Estimates for ideal, clean interfaces

{"formula": "A15 Cr3Si(100) covered by pyrite-type PdSb2(100)", "xc": "surrogate r2SCAN+rVV10", "work of separation per unit area [J m⁻²]": 2.6}